At the ML-r2SCAN+rVV10 level, the Ti2SbTe2 bilayer (remark: this method failed a lab check) shows a work of separation W_sep of 0.382 J/m^2.
At the ML-r2SCAN+rVV10 level, bilayer W3Se4Cl (remark: this method failed a lab check) shows a work of separation W_sep of 0.349 J/m^2.
According to ML-r2SCAN+rVV10, the Hf5P2S4 bilayer (remark: this method failed a lab check) has a work of separation W_sep of 0.386 J/m^2.
At the ML-r2SCAN+rVV10 level, bilayer V2Se (remark: this method failed a lab check) shows a work of separation W_sep of 0.489 J/m^2.
At the ML-r2SCAN+rVV10 level, bilayer NbTe2Br2 (remark: this method failed a lab check) shows a work of separation W_sep of 0.239 J/m^2.
At the ML-r2SCAN+rVV10 level, bilayer SnCr2Se4 (remark: this method failed a lab check) shows a work of separation W_sep of 0.391 J/m^2.
At the ML-r2SCAN+rVV10 level, the AlIS bilayer (remark: this method failed a lab check) shows a work of separation W_sep of 0.184 J/m^2.
At the ML-r2SCAN+rVV10 level, the CaSeO3 bilayer (remark: this method failed a lab check) shows a work of separation W_sep of 0.311 J/m^2.
At the ML-r2SCAN+rVV10 level, the CrPSe3 bilayer (remark: this method failed a lab check) shows a work of separation W_sep of 0.287 J/m^2.
According to ML-r2SCAN+rVV10, the MgAl2Se4 bilayer (remark: this method failed a lab check) has a work of separation W_sep of 0.234 J/m^2.
According to ML-r2SCAN+rVV10, the Nb2SiTe4 bilayer (remark: this method failed a lab check) has a work of separation W_sep of 0.327 J/m^2.
According to ML-r2SCAN+rVV10, the NbS2Br2 bilayer (remark: this method failed a lab check) has a work of separation W_sep of 0.224 J/m^2.
At the ML-r2SCAN+rVV10 level, the Fe3Pd4 bilayer (remark: this method failed a lab check) shows a work of separation W_sep of 0.426 J/m^2.
According to ML-r2SCAN+rVV10, the NbOF3 bilayer (remark: this method failed a lab check) has a work of separation W_sep of 0.341 J/m^2.
At the ML-r2SCAN+rVV10 level, the TiTe2S bilayer (remark: this method failed a lab check) shows a work of separation W_sep of 0.362 J/m^2.
According to ML-r2SCAN+rVV10, the GeSe2S6 bilayer (remark: this method failed a lab check) has a work of separation W_sep of 0.260 J/m^2.
According to ML-r2SCAN+rVV10, the Mg3Ge4O10(OH)2 bilayer (remark: this method failed a lab check) has a work of separation W_sep of 0.316 J/m^2.
According to ML-r2SCAN+rVV10, the GaPbTe bilayer (remark: this method failed a lab check) has a work of separation W_sep of 0.263 J/m^2.
According to ML-r2SCAN+rVV10, the HfBr2 bilayer (remark: this method failed a lab check) has a work of separation W_sep of 0.255 J/m^2.
At the ML-r2SCAN+rVV10 level, bilayer Th5As2Te4 (remark: this method failed a lab check) shows a work of separation W_sep of 0.333 J/m^2.
According to ML-r2SCAN+rVV10, the HfTeS bilayer (remark: this method failed a lab check) has a work of separation W_sep of 0.278 J/m^2.
According to ML-r2SCAN+rVV10, bilayer AgBiP2S6 (remark: this method failed a lab check) has a work of separation W_sep of 0.267 J/m^2.
At the ML-r2SCAN+rVV10 level, the NbRuS4 bilayer (remark: this method failed a lab check) shows a work of separation W_sep of 0.373 J/m^2.
At the ML-r2SCAN+rVV10 level, the SnI bilayer (remark: this method failed a lab check) shows a work of separation W_sep of 0.233 J/m^2.
At the ML-r2SCAN+rVV10 level, the ZrTe3 bilayer (remark: this method failed a lab check) shows a work of separation W_sep of 0.376 J/m^2.
According to ML-r2SCAN+rVV10, the VRhTe4 bilayer (remark: this method failed a lab check) has a work of separation W_sep of 0.417 J/m^2.
At the ML-r2SCAN+rVV10 level, the SnBi2S4 bilayer (remark: this method failed a lab check) shows a work of separation W_sep of 0.280 J/m^2.
According to ML-r2SCAN+rVV10, bilayer PdCl2 (remark: this method failed a lab check) has a work of separation W_sep of 0.258 J/m^2.
According to ML-r2SCAN+rVV10, bilayer VAgP2S6 (remark: this method failed a lab check) has a work of separation W_sep of 0.249 J/m^2.
According to ML-r2SCAN+rVV10, bilayer SbBr3 (remark: this method failed a lab check) has a work of separation W_sep of 0.188 J/m^2.
According to ML-r2SCAN+rVV10, bilayer TaNb4I (remark: this method failed a lab check) has a work of separation W_sep of 0.413 J/m^2.